formula  space group  theory  hole effective mass [m0]
Cd1 S2 Zn1  P2/m  ML-r2SCAN+rVV10  0.86
double perovskite Sr2TmRuO6  -  ML-DFT-r2SCAN  3.6
Br6 Ga1 Rb1 U1  P-31c  ML-r2SCAN+U+rVV10  5.7
K3DyV2O8  P-3m1  ML-DFT-r2SCAN  4.2